README: all listed values are machine-learned estimates of what the stated method would give and should not be cited as calculations or measurements. Some random noise has been added.

Here the interface segregation energy (lowest-energy interface site minus semiconductor bulk site) for the Ta interstitial at the interface that germanium (111) forms with Hf5Si3 (Mn5Si3 type) (remark: an idealized interface) is given by ML-r2SCAN as about -2.9 eV.
The binding energy (positive if they attract) (between neutral defects) for the complex formed by interstitial B and substitutional Au on the Si site in zinc-blende SiGe (#216, ordered mixed crystal), according to ML-HSE06, is 1.8 eV.
In ML-r2SCAN, the work of separation (relaxed separated slabs minus the joined interface, per unit area, with the impurity on its preferred side) associated with the niobium (110)/magnesium titanate (10-14) (ilmenite type) junction incorporating C at an areal density of 4.0 nm^-2 (remark: not checked against measurements) is 1.5 J/m2.
What does ML-r2SCAN give for the segregation energy (minimum dopant energy over interface sites minus its energy within the semiconductor) of substitutional B on the Si site at the interface between scandium trialuminide (Cu3Au type) and SiGe (100) (remark: an idealized interface)? -0.50 eV.
In the ML-r2SCAN+rVV10 description of vanadium (110) deposited over 7.9 atoms of Cr per square nanometre on pentatitanium trisilicide (10-10) (Mn5Si3 type) (remark: this method has passed no lab check, and failed one on pairs that react), the relaxed film-substrate work of separation is about 4.17 J/m2.
What does ML-HSE06 give for the binding energy (positive if they attract) (between neutral defects) of Cl on O's site next to interstitial Zr in rutile GeO2 (P42/mnm)? about -0.7 eV.
The ML-HSE06 prediction for the total binding energy (fully separated minus clustered, neutral charge states throughout) of a vacant site bordered by three S and one Mg in substitutional positions in diamond cubic elemental silicon is 9.8 eV.
Q: What is the ML-r2SCAN interface segregation energy (lowest-energy interface site minus semiconductor bulk site) for Se substituting for Ge in the interfacial region of Pt2Sn3/germanium (110) (remark: an idealized interface)? A: -2.5 eV.
ML-r2SCAN predicts the segregation energy for a single Na interstitial at the erbium/silicon (111) interface (remark: an idealized interface) to be -1.13 eV.
For a system consisting of the complex formed when an extra S atom between lattice sites joins the dopant-decorated vacancy Mg4V in diamond cubic Si (remark: all defects neutral), the ML-HSE06 stepwise interstitial binding energy is about 5.11 eV.
The ML-r2SCAN prediction for the dopant segregation energy (positive if the dopant prefers the semiconductor interior to every interface site) of the N_Si substitutional defect located at the silicon (100)/gallium boundary (remark: an idealized interface) is about -2.36 eV.
If ML-r2SCAN is used for one S atom in an interstitial position at the SiGe (100) face beneath a layer of pentavanadium trisilicide (remark: an idealized interface), the resulting segregation energy is -3.1 eV.
The binding energy (positive if they attract) (between neutral defects) for a pair made of the Fe interstitial and the Mo interstitial (Fe_i–Mo_i) in diamond cubic elemental silicon, according to ML-HSE06, is 1.28 eV.
The value we adopt for the ML-r2SCAN segregation energy (minimum dopant energy over interface sites minus its energy within the semiconductor) of N at a site normally held by Si at the interface of silicon (100) with an overlayer of TiGa3 (remark: an idealized interface) is -1.5 eV.
Checked the ML-r2SCAN segregation energy for Zn at an interstitial site at the interface that silicon (100) forms with tantalum diboride (AlB2 type) (remark: an idealized interface) and got -2.4 eV.
The ML-HSE06 functional places the trapping energy (energy released when the neutral cluster binds one more neutral interstitial) for a vacancy decorated with two Ga on adjacent substitutional sites in Ge with Li at an interstitial site attached at 1.13 eV.
The work of separation (relaxed separated slabs minus the joined interface, per unit area, with the impurity on its preferred side) that ML-r2SCAN assigns to molybdenum (110)/tantalum(V) nitride (110) (pseudobrookite type) with 7.1 atoms of N per square nanometre between film and substrate (remark: not checked against measurements) is 1.3 J/m2.
Estimated best-site segregation energy for Nb at an interstitial site placed at the sodium (bcc)-on-SiGe (100) interface (remark: an idealized interface) (ML-r2SCAN): -1.2 eV.
